Output of a DFT surrogate for materials that may not exist (not simulated directly):

1. NbTa6Mo (space group Cmmm): ML-r2SCAN meta-GGA spectral extent of optical hyperbolicity 0.000 eV
2. ZnBiO(BO3) (space group Pmc2_1): ML-r2SCAN + spin-orbit coupling spin splitting ΔCB 52.6 meV
3. Na3Sr4V4AgO16 (space group R3): ML-HSE06 hybrid DFT below-gap reflectance 0.083
4. La3ZnIn2 (space group P4/mmm): ML-r2SCAN meta-GGA B/G 2.07
5. CaZr6Zn5Mo3Ru3 (space group P-42m): ML-r2SCAN meta-GGA elastic anisotropy index Aᵁ 0.32
6. SrAl2Sn2 (space group C2/m): ML-r2SCAN meta-GGA spectral reflectance R(λ) at 550 nm 56.2 %
7. Na3OCl (space group Pm-3m): ML-r2SCAN meta-GGA energy offset between the first and second valence bands 0.000 eV
8. Ni9Zn2Ga (space group P4/mmm): ML-r2SCAN meta-GGA spectral reflectance R(λ) at 550 nm 66.4 %
9. Gd2ZnO4 (space group Cmce), calculated at 300 K: ML-r2SCAN meta-GGA 90% thermal conductivity accumulation frequency 258 cm-1
10. ZnH2 (space group Ibam): ML-r2SCAN meta-GGA stabilisation energy of the electron polaron 109 meV
11. Ta2OsAl3 (space group P6_3/mmc): ML-r2SCAN meta-GGA solar absorptivity of the opaque material 44.0 %
12. Na3Cd3SbS7 (space group P-1), at 300 K: ML-r2SCAN meta-GGA median group velocity vg of the heat carriers 1.93 km s⁻¹
13. Co2AlZr2N5 (space group P1): ML-r2SCAN meta-GGA saturation magnetization 0.002 T
14. Mg2YSbO6 (space group R3): ML-r2SCAN meta-GGA stiffness matrix element C33 233 GPa
15. BSCl (space group Amm2): ML-r2SCAN + spin-orbit coupling spin splitting ΔCB 0.0 meV
16. Y2NiRh4B4 (space group Fmmm): ML-r2SCAN meta-GGA E-modulus 254 GPa
17. Sb2Ag2Zn3 (space group C2/m): ML-r2SCAN meta-GGA CIELAB lightness 78.5
18. Sr6Sn2Si (space group Immm): ML-r2SCAN meta-GGA B/G 1.44
19. Ba3In2K4Zn2 (space group P-3m1): ML-r2SCAN meta-GGA electronic density of states N(EF) with SO coupling 0.620 per eV per atom
20. CaPtO4 (space group I4/mmm): ML-r2SCAN meta-GGA spectral reflectance R(λ) at 633 nm 23.2 %
21. YPSe4 (space group R3c): ML-r2SCAN+rVV10 shifted to the HSE06 gap refractive index extrapolated to infinite wavelength 2.47
22. Be2TeWSe4 (space group P-31m): ML-r2SCAN+rVV10 atomic volume 21.6 Å³/atom
23. Rb2K2CaSb2 (space group R-3m): ML-r2SCAN+rVV10 me* (∥ ab) 0.231 mₑ
24. NbCoP2 (space group Pnma): ML-r2SCAN meta-GGA imaginary dielectric function ε2 (interband only) at 1 eV 28.3